According to ML-r2SCAN+rVV10, single-layer Sb₂Te₃ contacted by Pt₃Sn (111) has an unrelaxed work of separation W_sep of 1.30 J/m2. At the ML-r2SCAN+rVV10 level, single-layer PdSe₂ contacted by TiC (100) shows an unrelaxed work of separation W_sep of 0.98 J/m2. According to ML-r2SCAN+rVV10, monolayer HfS2 on Ti(10-11) has an unrelaxed work of separation W_sep of 3.34 J/m2. At the ML-r2SCAN+rVV10 level, single-layer SnS₂ contacted by TaC (100) shows an unrelaxed work of separation W_sep of 1.32 J/m2. At the ML-r2SCAN+rVV10 level, single-layer ZrS₃ contacted by Ti₂CCl₂ shows an unrelaxed work of separation W_sep of 0.28 J/m2. At the ML-r2SCAN+rVV10 level, monolayer HfSe2 on NiAl(110) shows an unrelaxed work of separation W_sep of 0.50 J/m2. At the ML-r2SCAN+rVV10 level, monolayer ZrNCl on PdTe2 shows an unrelaxed work of separation W_sep of 0.20 J/m2. At the ML-r2SCAN+rVV10 level, single-layer WSi₂N₄ contacted by Pb (111) shows an unrelaxed work of separation W_sep of 0.31 J/m2. At the ML-r2SCAN+rVV10 level, monolayer α-In2Se3 (tetrahedral In down) on IrTe2 shows an unrelaxed work of separation W_sep of 0.28 J/m2. At the ML-r2SCAN+rVV10 level, single-layer WSSe (Se side down) contacted by ZrSiTe shows an unrelaxed work of separation W_sep of 0.29 J/m2. According to ML-r2SCAN+rVV10, single-layer ZrS₂ contacted by IrTe₂ has an unrelaxed work of separation W_sep of 0.28 J/m2. At the ML-r2SCAN+rVV10 level, monolayer WSSe (Se side down) on Pd(110) shows an unrelaxed work of separation W_sep of 1.34 J/m2.